Machine-learning estimates, not calculations

Indium replacing aluminum next to yttrium replacing aluminum in θ-alumina in C2/m, monoclinic was studied in ML-HSE06, where its E_b (positive = bound) for Fermi level at the valence band maximum equals 0.01 eV. Antimony replacing carbon next to vanadium replacing silicon in 4H-silicon carbide in P63mc, hexagonal was studied in surrogate HSE06, where its E_b (positive = bound) for Sb_C^{•} + vanadium_Si^{×} -> (Sb_C–vanadium_Si)^{•} equals 0.9 eV. Within ML-predicted HSE06, silicon replacing oxygen next to the nickel interstitial in monoclinic hafnium oxide is found to have an E_b (positive = bound) for Si_O^{•••} + Ni_i^{•} -> (Si_O–Ni_i)^{••••} of 0.84 eV. Within ML-predicted HSE06, sulfur replacing oxygen next to zirconium on the oxygen site in HfZrO4 (HZO) in Pc, monoclinic (alloy with ordered site occupancy) is found to have an E_b (positive = bound) for S_O^{×} + Zr_O^{••••••} -> (S_O–Zr_O)^{••••••} of 1.15 eV. Lithium replacing aluminum next to the cobalt interstitial in AlN (aluminum nitride) was studied in surrogate HSE06, where its E_b (positive = bound) for Fermi level at the valence band maximum equals 1.82 eV. Within ML-predicted HSE06, Ti on Ga's site next to interstitial Ga in β-Ga2O3 in C2/m is found to have an E_b (positive = bound) for Fermi level at the host's own trapped hole's level of -0.92 eV.